Output of a DFT surrogate for known or invented materials:

[ML-r2SCAN+rVV10 with HSE06 band edges] SrMg2As2 (P-3m1), missing Mg atom (remark: further charges may be stable): (0/-) level relative to the valence band maximum = 0.17 eV
[ML-r2SCAN] Hg in Pt at 650 K: free energy of solute segregation to grain boundaries = -0.33 eV
[ML-r2SCAN] amorphous Si40Mg29Al25Sc6 oxide (remark: a learned potential made the glass): estimated band gap including tail states = 4.31 eV
[ML-r2SCAN and r2SCAN+rVV10] CuAl5Se8 (C2): εs = 8.3
[ML-HSE06 + SOC] In0.0625Ga0.9375As/Hg0.0625Mg0.9375S on GaAs(001) (remark: this method failed a lab check): conduction band step from In0.0625Ga0.9375As to Hg0.0625Mg0.9375S = 0.29 eV
[ML-r2SCAN+rVV10] Cs5AtF4 (C2/m): hole effective mass mp* = 2.12 m₀
[ML-r2SCAN+rVV10 with HSE06 band edges] BaF2(111)/InS(100) heterojunction: valence band step from InS to BaF2 = -2.91 eV
[ML-r2SCAN] Ba2Au4Zn3Sn (P-4m2): enthalpy of formation = -0.55 eV per atom
[ML-r2SCAN] YPuO3 (Pm-3m): effective mass of electrons = 1.68 m₀
[ML-r2SCAN+rVV10] Ru(0001) on HfC(001) (rock salt structure) (remark: this method failed a lab check): interface separation energy = 3.52 J/m²
[ML-r2SCAN] Zr4Mo3 (P6/mmm): enthalpy of formation = 0.01 eV per atom
[ML-r2SCAN+rVV10] K2VSeS2 (0 1 -1) (P-1): E_surf = 0.28 J/m²
[ML-HSE06] FrCa5AlSb2Te4 (R-3): estimated E_gap = 1.79 eV
[ML-r2SCAN] ScZn2 (0 1 1) (Imma): E_surf = 1.32 J/m²
[ML-r2SCAN+rVV10 with HSE06 band edges] monolayer SnS/TaSe2 interface (remark: this method failed a lab check): n-type SBH = 1.90 eV
[ML-r2SCAN] Ba3NSe (C2/c): electron-phonon resistivity at 300 K = 130 micro-ohm cm